# Output of a DFT surrogate for known or invented materials (not simulated directly)

We ran ML-r2SCAN+rVV10 on Mg$_3$Sn$_2$P$_6$(1 0 -3) surface [P2$_1$/c, no. 14] (from the bulk band edges) and found that its valence band maximum below the vacuum level is 5.0 eV. When TlFe(CO$_3$)$_2$(11-20) surface [R-3, no. 148] (from the bulk band edges) is calculated with ML-r2SCAN+U, the valence band maximum below the vacuum level is 7.0 eV. When SrSnF$_6$(2 1 1) surface [Fm-3m, no. 225] (from the bulk band edges) is calculated with ML-DFT (r2SCAN), the valence band maximum below the vacuum level is 10.0 eV. When α-Mg$_3$As$_2$ is calculated with ML-DFT (r2SCAN) (remark: without LO-TO splitting), the highest optical phonon frequency at Γ is 321 cm^-1. When BaSrB$_{14}$Pt$_2$(1 0 0) surface [Pm-3m, no. 221] is calculated with ML-r2SCAN+rVV10, the specific surface energy is 2.2 J/m². When V2Ga5 on c-BN(110) is calculated with ML-r2SCAN with HSE06 band edges (remark: this method failed a lab check), the n-type barrier height is 2.9 eV. We ran ML-DFT (r2SCAN) on YHfMgScP4 [R-3m] and found that its K$_0$ is 97 GPa. When monolayer Bi2Te3 on Ir(110) is calculated with ML-r2SCAN+rVV10 with HSE06 band edges (remark: this method failed a lab check), the n-type barrier height is -0.5 eV. When GaAs0.5625Sb0.4375/Al0.625In0.375Sb0.6875P0.3125 on CdS0.8125Te0.1875(001) is calculated with ML-HSE06 + spin-orbit coupling (remark: this method failed a lab check), the VBO (GaAs$_{0.5625}$Sb$_{0.4375}$ − Al$_{0.625}$In$_{0.375}$Sb$_{0.6875}$P$_{0.3125}$) is 0.2 eV. We ran ML-HSE06 on a learned potential's paths on Cd vacancy migration in CdBi$_2$O$_4$ [C2/m, no. 12] (ion charge: 2, path: the easiest) and found that its diffusion energy barrier is 1.0 eV. When amorphous Ga$_{34.1}$Hf$_{5.5}$O$_{56.8}$N$_{3.6}$ is calculated with ML-DFT (r2SCAN) (remark: a learned potential made the glass), the total dielectric constant (electronic + ionic) is 13. When the ZnTe$_{0.0625}$Se$_{0.9375}$/Ga$_{0.625}$In$_{0.375}$As heterojunction on a (001) GaAs substrate is calculated with ML-HSE06 + spin-orbit coupling (remark: this method failed a lab check), the VBO (ZnSe$_{0.9375}$Te$_{0.0625}$ − In$_{0.375}$Ga$_{0.625}$As) is -0.9 eV. When C$_{24}$H$_{20}$Sr$_2$Cl$_2$N$_{12}$O$_2$ [P-1, no. 2] is calculated with ML-r2SCAN+rVV10, the hole eff. mass is 10 m_0. We ran ML-r2SCAN+rVV10 with HSE06 band edges on the VTe$_2$/1L-ZrS$_2$ contact (remark: this method failed a lab check) and found that its n-type barrier height is 0.3 eV. When amorphous S92Sn8 oxide is calculated with ML-DFT (r2SCAN) (remark: a learned potential made the glass), the total dielectric constant (electronic + ionic) is 6.6. When the (010) surface of LuO [Imm2] is calculated with an ML model of the study of adsorption in HSE06 (starting from r2SCAN's structures), the energy of fluorine adsorption with the Heyd–Scuseria–Ernzerhof (HSE06) functional is -3.3 eV. We ran ML-r2SCAN+rVV10 on a film of Ru(0001) on molybdenum disilicide-type WSi$_2$(001) (remark: this method failed a lab check) and found that its work of separation is 4.9 J/m². We ran ML-r2SCAN, without spin-orbit coupling, over all directions on Ca$_2$OCl$_2$ [R-3, no. 148] and found that its effective mass of electrons is 0.6 m_0. When amorphous Si0.9P0.1O1.67N0.19 on GaN is calculated with ML-r2SCAN with hybrid band edges (remark: a learned potential made the glass; this method failed a lab check), the conduction band discontinuity (Si$_{0.9}$P$_{0.1}$O$_{1.67}$N$_{0.19}$ relative to GaN) is 3.9 eV. We ran ML-DFT (r2SCAN) on amorphous CoFeCaTa (atomic ratio Co:Fe:Ca:Ta = 43:22:19:16) (remark: a learned potential made the glass) and found that its E$_{form}$ is 0.2 eV atom⁻¹. We ran ML-DFT (r2SCAN) on Sr2NiZnAu2 [Ibam] and found that its ω$_p$ is 3.3 eV. When a substitutional Si impurity at the Zn site in MgZn$_2$Se$_3$ [Cc, no. 9] is calculated with ML-hybrid DFT (HSE06) (remark: further charges may be stable), the (0/+) defect level above the top of the valence band is 2.0 eV. When SmPtGe [Pmmn, no. 59] is calculated with ML-DFT (r2SCAN) (remark: 4f levels left out), the predicted electronic band gap is 0.0 eV. When amorphous GePS (atomic ratio Ge:P:S = 46:21:33) is calculated with ML-r2SCAN+rVV10 (remark: a learned potential made the glass), the E is 45 GPa. When MoO$_3$(1 0 0) surface [Ama2, no. 40] (from the bulk band edges) is calculated with ML-hybrid DFT (HSE06), the valence band maximum below the vacuum level is 9.2 eV. When amorphous AsSbS (atomic ratio As:Sb:S = 54:5:41) is calculated with ML-hybrid DFT (HSE06) (remark: a learned potential made the glass), the predicted energy gap excluding band tails is 2.2 eV. We ran ML-DD-RSH-CAM on a substitutional Ge impurity at the P site in PtP$_2$ [Pa-3, no. 205] (remark: further charges may be stable) and found that its (-/0) defect level above the top of the valence band is 0.0 eV. When Ni3WO6 [R3] is calculated with ML-hybrid DFT (HSE06), the ε$_s$ is 15. We ran ML-DFT (r2SCAN) on Cd$_3$GeTe$_4$ [I-42m, no. 121] and found that its K$_0$ is 37 GPa. When amorphous GeSiSeS (atomic ratio Ge:Si:Se:S = 6:55:11:28) is calculated with ML-r2SCAN+rVV10 (remark: a learned potential made the glass), the mass density is 2.7 g/cm^3. When CrVO$_2$Cl$_2$ [Pmm2, no. 25] is calculated with ML-hybrid DFT (HSE06), the predicted electronic band gap is 2.7 eV. When the β-Ga$_{0.5}$Al$_{1.5}$O$_3$/β-Ga$_{1.25}$Al$_{0.75}$O$_3$ heterojunction on a (001) β-Al$_{1.25}$Ga$_{0.75}$O$_3$ substrate is calculated with an ML model of a dielectric-dependent hybrid + spin-orbit coupling (remark: this method failed a lab check), the CBO (β-Al$_{0.75}$Ga$_{1.25}$O$_3$ − β-Al$_{1.5}$Ga$_{0.5}$O$_3$) is -0.7 eV.